# Properties predicted by machine learning for possibly hypothetical materials

At the ML-PBEsol level, CuFeHf4P2 (No. 6) shows an intrinsic resistivity at 300 K of 68 uOhm cm.
At the ML-r2SCAN+rVV10 level, phenacite-type lithium tungstate(0001) shows an E_vac − E_VBM of 7.30 eV.
According to ML-r2SCAN with HSE06 band edges, a missing N atom in ZrHf2N4 (No. 62) (remark: further charges may be stable) has a (+1/0) level relative to the valence band maximum of 1.35 eV.
According to ML-r2SCAN+D3, amorphous Ga29Si23O48 (remark: a learned potential made the glass) has a predicted gap without tail states of 3.02 eV.
At the ML-HSE06 level, Na2SnC4O8 (No. 15) shows a predicted energy band gap of 4.09 eV.
At the ML-r²SCAN level, crystalline Zr3TiN4 on amorphous Al2O3 (remark: a learned potential made the glass; this method failed a lab check) shows an eWF of 3.13 eV.
At the ML-r2SCAN+rVV10 level, non-crystalline 39GeO2·37ZnO·24SnO2 (remark: a learned potential made the glass) shows a mass density of 5.37 g/cm³.
At the ML-r2SCAN+rVV10 with HSE06 band edges level, TiN(001) on Ca-ended CaZrO3(010) (orthorhombic perovskite structure) shows an n-type Schottky barrier height of 0.92 eV.
According to ML-r2SCAN+rVV10 with HSE06 band edges, Te vacancy in Be2PoTe (Pmc21) (in the growth that favours it most) (remark: further charges may be stable) has a formation energy with the Fermi level at midgap of 3.35 eV.
At the ML-r2SCAN and r2SCAN+rVV10 level, CaSrSeTe (No. 160) shows a total (electronic + ionic) dielectric constant of 10.8.
According to ML-r²SCAN, the Si(110)–ErAu interface, with segregated H has an interface energy E_int of 0.41 J m-2.
At the ML-r2SCAN+rVV10 with HSE06 band edges level, XeF3(10-1) [P21/c] on top of AgScO2(0001) [R-3m] shows a ΔEv (XeF3 relative to AgScO2) of -1.98 eV.